Estimates from a network trained on simulations for possibly hypothetical materials (not simulated directly)

With ML-r2SCAN + SOC, we obtain for gold aluminum sulfide (AuAlS₂) (space group Cc) a VB spin-splitting coefficient α of 0.2261 eV Å.
Calculations on Mg₂B₂O₅ (space group P1) with ML-r2SCAN + SOC yield a VB spin-splitting coefficient α of 0.0563 eV Å.
With ML-r2SCAN + SOC, we obtain for SiAgSO₂F₁₀ (space group P1̄) a VB spin-splitting coefficient α of 0.0000 eV Å.
With ML-r2SCAN + SOC, we obtain for PaON (space group C2/m) a VB spin-splitting coefficient α of 0.0000 eV Å.